Estimated by a model fitted to DFT

When the tellurium–rhenium complex (Te_S–Re_Mo) in 2H-moly disulfide is calculated with ML-predicted hybrid DFT (HSE06), the association energy (> 0 is attractive) for Re_Mo⁰ + Te_S⁰ -> (Re_Mo–Te_S)⁰ is 0 eV.

When Na on Hf's site next to Si on Hf's site in monoclinic HfO2 (P21/c) is calculated with estimated hybrid DFT (HSE06), the association energy (> 0 is attractive) for neutral defects is 1.48 eV.

We ran ML-predicted hybrid DFT (HSE06) on the lithium–calcium complex (Li_Zr–Ca_Zr) in monoclinic zirconium(IV) oxide (P2_1/c, #14) (remark: shallow levels aren't counted) and found that its (3-/-) CTL above the VBM is 1.63 eV.

We ran ML-estimated hybrid DFT (HSE06) on B on Ga's site next to Lu on Ga's site in wurtzite GaN (P63mc) (remark: shallow levels aren't counted) and found that its (0/+) CTL below the CBM is 2.89 eV.

When the molybdenum–barium complex (Mo_Ga–Ba_Ga) in zinc-blende gallium monophosphide (F-43m, #216) is calculated with surrogate hybrid DFT (HSE06), the association energy (> 0 is attractive) for Ba_Ga⁻ + Mo_Ga⁺ -> (Ba_Ga–Mo_Ga)⁰ is 0.59 eV.

When a vacancy of Zn next to interstitial F in wurtzite ZnO (P63mc) is calculated with ML-hybrid DFT (HSE06), the association energy (> 0 is attractive) for Vac_Zn²⁻ + F_i⁻ -> (Vac_Zn–F_i)³⁻ is -0.49 eV.

When the niobium–arsenic complex (Nb_Al–As_N) in 2H-aluminium nitride is calculated with surrogate hybrid DFT (HSE06) (remark: shallow levels aren't counted), the (0/+) CTL below the CBM is 1.82 eV.

We ran ML-estimated hybrid DFT (HSE06) on Zn on C's site next to interstitial F in 4H-SiC (P63mc) and found that its association energy (> 0 is attractive) for Zn_C⁰ + F_i⁺ -> (Zn_C–F_i)⁺ is 2.1 eV.